Estimated by a model fitted to DFT

GaSb (F-43m, No. 216), silicon diffusing interstitially, zinc-blende, +2 charge state by ML-estimated DFT-r2SCAN => migration barrier 0.87 eV
ceria (CeO$_2$) (Fm-3m, No. 225), pair made of a silicon-on-cerium substitution and an interstitial chromium atom by estimated DFT-HSE06 => pair binding energy (isolated defects minus complex) for Si$_{\mathrm{Ce}}^{×}$ + Cr$_{\mathrm{i}}^{••••}$ ⇌ (Si$_{\mathrm{Ce}}$-Cr$_{\mathrm{i}}$)$^{••••}$ 1.4 eV
h-BN (P6$_3$/mmc, No. 194), pair made of an interstitial hydrogen atom and an interstitial manganese atom by ML-predicted DFT-HSE06 (remark: shallow levels aren't counted) => transition level ε(+/0) measured from the VBM 3.34 eV
zinc-blende ZnS (F-43m, No. 216), pair made of a chlorine-on-sulfur substitution and a fluorine-on-sulfur substitution by estimated DFT-HSE06 => pair binding energy (isolated defects minus complex) for Cl$_{\mathrm{S}}^{•}$ + F$_{\mathrm{S}}^{•}$ ⇌ (Cl$_{\mathrm{S}}$-F$_{\mathrm{S}}$)$^{••}$ -0.2 eV
monoclinic HfO2 (P21/c), La on Hf's site next to interstitial F by estimated DFT-HSE06 (remark: shallow levels aren't counted) => transition level ε(+/0) measured from the VBM 0.41 eV
SiC (P6$_3$mc, No. 186), silicon-vacancy-assisted migration of silicon-site oxygen, 4H, -2 charge state by ML-predicted DFT-HSE06 => migration barrier 6.34 eV
alpha-quartz SiO$_2$ (P3$_2$21, No. 154), pair made of an interstitial potassium atom and an interstitial lithium atom by ML-predicted DFT-HSE06 => pair binding energy (isolated defects minus complex) for K$_{\mathrm{i}}$′ + Li$_{\mathrm{i}}^{•}$ ⇌ (K$_{\mathrm{i}}$-Li$_{\mathrm{i}}$)$^{×}$ 2.09 eV
HfZrO$_4$ (Pc, No. 7), pair made of a titanium-on-hafnium substitution and an interstitial carbon atom, ordered alloy phase by ML-DFT-HSE06 (remark: shallow levels aren't counted) => transition level ε(2-/3-) measured from the VBM 4.32 eV
HfSiO$_4$ (I4$_1$/amd, No. 141), pair made of an iron-on-hafnium substitution and an interstitial copper atom by surrogate DFT-HSE06 => pair binding energy (isolated defects minus complex) for Fe$_{\mathrm{Hf}}$′′ + Cu$_{\mathrm{i}}$′ ⇌ (Fe$_{\mathrm{Hf}}$-Cu$_{\mathrm{i}}$)′′′ 0.2 eV
Si (Fd-3m, No. 227), silicon-vacancy-assisted migration of silicon-site rhenium, diamond-cubic, neutral by ML-estimated DFT-r2SCAN => migration barrier 2.15 eV
rutile GeO$_2$, pair made of a strontium-on-germanium substitution and a tellurium-on-oxygen substitution by ML-DFT-HSE06 => pair binding energy (isolated defects minus complex) for Sr$_{\mathrm{Ge}}$′′ + Te$_{\mathrm{O}}^{×}$ ⇌ (Sr$_{\mathrm{Ge}}$-Te$_{\mathrm{O}}$)′′ 0.56 eV
rhombohedral perovskite LaAlO$_3$, pair made of a tin-on-lanthanum substitution and an interstitial hydrogen atom by surrogate DFT-HSE06 => pair binding energy (isolated defects minus complex) for Sn$_{\mathrm{La}}$′ + H$_{\mathrm{i}}^{•}$ ⇌ (Sn$_{\mathrm{La}}$-H$_{\mathrm{i}}$)$^{×}$ 1.06 eV
θ-Al2O3 (C2/m), Ba on Al's site next to Sb on Al's site by surrogate DFT-HSE06 => pair binding energy (isolated defects minus complex) for neutral defects 2.81 eV
wurtzite BeO (P6$_3$mc, No. 186), pair made of an interstitial hydrogen atom and an interstitial lithium atom by estimated DFT-HSE06 => pair binding energy (isolated defects minus complex) for Fermi energy at mid-gap -0.06 eV
α-GaN, pair made of a tungsten-on-gallium substitution and an interstitial manganese atom by estimated DFT-HSE06 => pair binding energy (isolated defects minus complex) for W$_{\mathrm{Ga}}^{••}$ + Mn$_{\mathrm{i}}^{•}$ ⇌ (W$_{\mathrm{Ga}}$-Mn$_{\mathrm{i}}$)$^{•••}$ -0.41 eV
monoclinic ZrO$_2$ (P2$_1$/c, No. 14), pair made of an indium-on-zirconium substitution and a niobium-on-zirconium substitution by estimated DFT-HSE06 => pair binding energy (isolated defects minus complex) for In$_{\mathrm{Zr}}$′ + Nb$_{\mathrm{Zr}}$′ ⇌ (In$_{\mathrm{Zr}}$-Nb$_{\mathrm{Zr}}$)′′ -0.13 eV
cubic BAs (F-43m, No. 216), pair made of a manganese-on-boron substitution and a silicon-on-arsenic substitution by estimated DFT-HSE06 => pair binding energy (isolated defects minus complex) for Mn$_{\mathrm{B}}^{×}$ + Si$_{\mathrm{As}}$′ ⇌ (Mn$_{\mathrm{B}}$-Si$_{\mathrm{As}}$)′ 0.01 eV
bixbyite In2O3 (Ia-3), Sc on In's site next to a vacancy of In by estimated DFT-HSE06 => pair binding energy (isolated defects minus complex) for Fermi energy at the conduction band edge 0.14 eV
w-AlN, pair made of an iodine-on-nitrogen substitution and a zirconium-on-aluminum substitution by surrogate DFT-HSE06 (remark: shallow levels aren't counted) => transition level ε(3+/2+) measured from the VBM 3.11 eV
cubic Y$_2$O$_3$, pair made of a gallium-on-yttrium substitution and a zirconium-on-yttrium substitution by ML-DFT-HSE06 (remark: shallow levels aren't counted) => transition level ε(2+/+) measured from the VBM 0.47 eV
ZrSiO$_4$ (I4$_1$/amd, No. 141), pair made of a lutetium-on-zirconium substitution and an interstitial carbon atom by ML-predicted DFT-HSE06 => pair binding energy (isolated defects minus complex) for Lu$_{\mathrm{Zr}}$′ + C$_{\mathrm{i}}$′ ⇌ (Lu$_{\mathrm{Zr}}$-C$_{\mathrm{i}}$)′′ -0.08 eV
anatase TiO2 (I41/amd), Sr on Ti's site next to W on Ti's site by ML-predicted DFT-HSE06 (remark: shallow levels aren't counted) => transition level ε(2+/0) measured down from the CBM 2.48 eV
zinc-blende InP (F-43m), Sb on In's site next to Si on P's site by ML-estimated DFT-HSE06 (remark: shallow levels aren't counted) => transition level ε(+/0) measured from the VBM 1.2 eV
2H-MoS$_2$, pair made of a silver-on-molybdenum substitution and an yttrium-on-molybdenum substitution by estimated DFT-HSE06 (remark: shallow levels aren't counted) => transition level ε(-/2-) measured from the VBM 0.66 eV